Rough figures, taken from calculations and perturbed at random

## monoclinic HfO2, complex of Sc in place of one Hf atom and a W_Hf substitution
approximate HSE06 results
energy of the +2/+1 transition below the conduction band bottom: 5.99 eV

## α-quartz SiO2, B on the Si site paired with substitutional Mg on the Si sublattice
approximate HSE06 results
transition level below conduction band (0/-1): 4.74 eV

## 4H-SiC, B-on-Si substitution and substitutional Cl on the C site on neighbouring sites
approximate HSE06 results
ε(+2/+1) measured down from the conduction band edge: 0.58 eV